AgGa3As2Se2 (P-4m2), Sr on Ag's site
functional: ML-HSE06
remark: further charges may be stable
transition level above valence band (+1/0): 1.0 eV

Sr2TiSnO6 (C2/m)
functional: ML-r2SCAN
remark: without LO-TO splitting
highest zone-center phonon frequency: 809 cm⁻¹

interface of PbTiO3 with PbTi0.25Hf0.75O3 on NdGaO3(001)
functional: an ML model of a dielectric-dependent hybrid with spin–orbit coupling
remark: this method failed a lab check
hole barrier from the first layer into the second: 0.1 eV

glassy GeSiAsTe (atomic ratio Ge:Si:As:Te = 6:8:4:82)
functional: ML-r2SCAN+D3
remark: a learned potential made the glass
formation energy: 0.1 eV/atom

amorphous SiO2/HfO2 stack with an oxide layer whose cations are 50% boron and 50% ytterbium
functional: ML-r2SCAN
remark: a learned potential made the glass; this method failed a lab check; the HfO2 is largely crystalline
threshold shift: -0.20 V

K3BO3 (P2_1/c)
functional: ML-HSE06
formation energy: -1.9 eV per atom

Sr2Ta2Ga4AgO14 (P-1)
functional: ML-r2SCAN
predicted band gap: 0.8 eV

BaSrCe2O6 (P2_1/m), Ca substituting for Ce
functional: ML-r2SCAN with HSE06 band edges
remark: further charges may be stable
transition level above valence band (0/-1): 0.8 eV

Zn5Si3O11 (P-1), neutral O monovacancy, O-rich
functional: ML-r2SCAN
formation energy: 4.9 eV

tetragonal NbPd3 (001)/cubic SrCl2 (111), coincidence cell 2
functional: ML-r2SCAN+rVV10
remark: this method failed a lab check
work of separation: 0.8 J/m²

glassy Bi–Zr–Hf–O (18.2 at.% Bi, 9.1 at.% Zr, 9.1 at.% Hf and 63.6 at.% O)
functional: ML-r2SCAN with HSE06's shift
remark: a learned potential made the glass; this method failed a lab check
predicted Tauc gap: 3.6 eV

BaAgRuF7 (Cc)
functional: ML-r2SCAN
mean electron effective mass: 31 electron masses

La2CdO4 (Pnma)
functional: ML-r2SCAN
electronic permittivity: 4.1

Ba3Ga2As4 (C2/c)
functional: ML-r2SCAN
mean lattice thermal conductivity with one isotope of each element at 300 K by the Boltzmann equation in r2SCAN: 1.1 W/(m K)

amorphous SiO2/HfO2 gate stack with 3.6×10¹⁴ cations/cm² in its 50% Pa–50% Li oxide dipole layer
functional: ML-r2SCAN
remark: a learned potential made the glass; this method failed a lab check; the HfO2 is largely crystalline
threshold shift: -0.60 V

C10H12Br10S8 (P-1)
functional: ML-r2SCAN+rVV10
predicted band gap: 1.2 eV

KSn2Cl5 (I4/mcm), (101) facet, from the bulk band edges
functional: ML-HSE06
ionization potential: 6.9 eV

CaYPd4Al2 (C2/m)
functional: ML-r2SCAN
predicted band gap: 0.0 eV

HfPtMn4 (P-3m1)
functional: ML-r2SCAN
formation energy: -0.3 eV per atom

Cu3CdSbO5 (P-4m2)
functional: ML-r2SCAN+rVV10
formation energy: -0.9 eV per atom

Ba6Mg23 (Fm-3m)
functional: ML-r2SCAN
remark: without LO-TO splitting
highest zone-center phonon frequency: 252 cm⁻¹

LaNbO2(CN2) (Cm)
functional: ML-r2SCAN
mean electron effective mass: 1.5 electron masses

PtO2 (Pna21)
functional: ML-HSE06
electronic permittivity: 9

LaGa5PdPt (R-3m)
functional: ML-r2SCAN
plasma frequency: 4.8 eV

a-ZrGe (atomic ratio Zr:Ge = 71:29)
functional: ML-r2SCAN
remark: a learned potential made the glass; the modulus is about 15% above a fully relaxed glass's
Young's modulus: 107 GPa

ordered Mg0.75Zn0.25Te (P-43m), Al substituting for Zn
functional: ML-r2SCAN+rVV10 with HSE06 band edges
remark: further charges may be stable
transition level above valence band (+1/0): 2.7 eV

La5AsO4 (I4/mmm)
functional: ML-r2SCAN+rVV10
formation energy: -2.9 eV per atom

interface of Ga0.5In0.5As with Al0.375Ga0.625As0.8125P0.125Sb0.0625 on In0.75Al0.25As(001)
functional: ML-HSE06 with spin–orbit coupling
remark: this method failed a lab check
electron barrier from the first layer into the second: 0.6 eV

Be2ZnPo3 (Fdd2)
functional: ML-r2SCAN
mean electron effective mass: 0.15 electron masses

Tl (0001)/ZnF2 (100) interface
functional: ML-r2SCAN+rVV10
remark: this method failed a lab check
work of separation: 0.3 J/m²

C8H15ClN2O (P-1)
functional: ML-HSE06
predicted band gap: 5.7 eV

MgTcRuB2 (Pmc21)
functional: ML-r2SCAN
plasma frequency: 3.4 eV